Estimates for ideal, clean interfaces

surrogate r2SCAN+rVV10 gives BaAgP(10$\bar{1}$0) (P6$_{3}$/mmc) with a CdSe(110) (F$\bar{4}$3m) overlayer a work of separation of 0.71 J/m². surrogate r2SCAN+rVV10 predicts that Fm-3m Th(100) on C2221 Y3TaO7(100) (remark: this method failed a lab check: work of separation) has a work of separation of 1.44 J/m².